Estimated by a model fitted to DFT

hexagonal close-packed Lu (0001)/tetragonal MgH₂ (101) by ML-r2SCAN+rVV10 (remark: this method failed a lab check: work of separation) → work of separation 1.85 J/m²
monoclinic ZrTe₃ (001)/cubic LuS (100) by ML-r2SCAN+rVV10 → work of separation 1.21 J/m²
B2 NdZn (111)/layered hexagonal MgMoN₂ (0001) by ML-r2SCAN+rVV10 (remark: this method failed a lab check: work of separation) → work of separation 2.55 J/m²
monoclinic SrAl₄O₇ (001)/cubic Ag₂O (110) by ML-r2SCAN+rVV10 → work of separation 1.46 J/m²
TiAl(101) on MgAl2O4(001) (spinel structure) by ML-r2SCAN+rVV10 (remark: this method failed a lab check: a work of adhesion's change between two substrates) → work of separation 0.82 J/m²
Ia-3d Y3Al5O12(100) on Fm-3m SnF3(100) by ML-r2SCAN+rVV10 → work of separation 1.08 J/m²
β-Ta₂N (10-10)/monoclinic ScTaO₄ (010) by ML-r2SCAN+rVV10 (remark: this method failed a lab check: work of separation) → work of separation 2.41 J/m²
Fm-3m PbF2(111) on Pnma ThS2(001) by ML-r2SCAN+rVV10 → work of separation 1.11 J/m²
Ce(001) on MoN(0001) (δ-MoN structure) by ML-r2SCAN+rVV10 (remark: this method has passed no lab check, and failed one on pairs that react) → work of separation 4.18 J/m²
orthorhombic IrSi (010)/face-centered cubic Pt (100) by ML-r2SCAN+rVV10 → work of separation 4.27 J/m²
α-Co₂Si (100)/TiSi₂ (001) [Cmcm] by ML-r2SCAN+rVV10 → work of separation 5.04 J/m²
hexagonal NiAs (10-11)/monoclinic HfSe₃ (101) by ML-r2SCAN+rVV10 (remark: this method failed a lab check: work of separation) → work of separation 1.22 J/m²